Neither calculated nor measured, every value below is a machine-learned model's estimate of what the named method would find. Some random noise has been added.

Question: For a molybdenum–tantalum defect pair (Moᵢ–Ta_{Ge}) in α-quartz germanium dioxide (P3₁21, no. 152), what is the binding energy (positive if they attract) (between neutral defects) in ML-estimated HSE06 hybrid DFT? Answer: about -0.24 eV.
Note on the N_O-Pd_Sn complex in tetragonal OSn: binding energy (positive if they attract) (between neutral defects) with ML-estimated HSE06 hybrid DFT is 0.2 eV.
If you need the interstitial binding energy (relative to the existing neutral cluster and a distant neutral interstitial, positive if bound) for the dopant-decorated vacancy TeV in diamond-cubic Ge (Fd-3m) with an extra Mn atom between lattice sites attached, ML-estimated HSE06 hybrid DFT gives 3.1 eV.
The entry for one Sn atom in place of a host Si atom at the buried interface of Ni3Ge-covered silicon (110) (remark: an idealized interface) records the ML-estimated r2SCAN meta-GGA solute segregation energy (energy with the dopant at its preferred interface site less that with it in the semiconductor) as about -0.6 eV.
Based on ML-estimated r2SCAN+rVV10, the relaxed adhesion energy (work per area to split the interface, minimized over which surface keeps the impurity) for rhodium (001) bonded to scandium phosphate (100) with Cl at a coverage of 0.56 ML in between (remark: this method failed a lab check: a work of adhesion's change between two substrates) is estimated at 0.46 J/m^2.
In this work, the segregation energy (best interface site versus semiconductor bulk, negative values favour pile-up) for an interstitial Cr atom at the buried interface of niobium digermanide-covered silicon (110) (remark: an idealized interface) at the ML-estimated r2SCAN meta-GGA level is -2.1 eV.
ML-estimated r2SCAN meta-GGA predicts the segregation energy per atom (most stable interface position minus a position inside the semiconductor) for Pt at an interstitial site at the interface that silicon (111) forms with tantalum nitride (remark: an idealized interface) to be -1.0 eV.
Result for TiO2-terminated strontium titanate (001) coated with gold (111), with F at an areal density of 9.9 nm^-2 at the boundary (remark: this method failed a lab check: a work of adhesion's change between two substrates), ML-estimated r2SCAN+rVV10 level, relaxed separation energy per unit area: 1.8 J/m^2.
In the ML-estimated r2SCAN meta-GGA description of a layer of platinum (111) on a substrate of La-terminated lanthanum oxyorthosilicate (010) with 3.2 C atoms per square nanometre sandwiched between them (remark: not checked against measurements), the work of separation (relaxed separated slabs minus the joined interface, per unit area, with the impurity on its preferred side) is 1.46 J/m^2.
